A fitted model's guesses for known or invented materials (not simulated directly).

With ML-DFT (r2SCAN), we obtain for magnesium difluoride in Fm-3m (remark: without LO-TO splitting) a highest zone-center phonon of 410 cm-1.

Calculations on Sr2MgTe3 in Pnma with ML-r2SCAN+rVV10 (remark: without LO-TO splitting) yield a highest zone-center phonon of 274 cm-1.

With ML-hybrid DFT (HSE06), we obtain for Ca3Mo2O9 in C2/c (remark: without LO-TO splitting) a highest zone-center phonon of 920 cm-1.

With ML-r2SCAN0, we obtain for calcium orthosilicate in Cmc21 (remark: without LO-TO splitting) a highest zone-center phonon of 883 cm-1.

With ML-PBEsol+U, we obtain for Ba12BiV7O32 in Cm (remark: without LO-TO splitting) a highest zone-center phonon of 889 cm-1.

Calculations on SrAg2S2 in P-3m1 with ML-DFT (r2SCAN) (remark: without LO-TO splitting) yield a highest zone-center phonon of 244 cm-1.

With ML-r2SCAN+rVV10, we obtain for Li2Cd5SiTe8 in I-4m2 (remark: without LO-TO splitting) a highest zone-center phonon of 409 cm-1.

Calculations on ZrTh7O16 in Fm-3m with ML-DFT (r2SCAN) (remark: without LO-TO splitting) yield a highest zone-center phonon of 615 cm-1.